Estimated by a model fitted to DFT

When Mg on Hf's site next to interstitial vanadium (V, which isn't a vacancy) in monoclinic HfO2 [P21/c] is calculated with estimated HSE06 (remark: shallow levels aren't counted), the transition level ε(3+/+) measured from the VBM is 0.48 eV.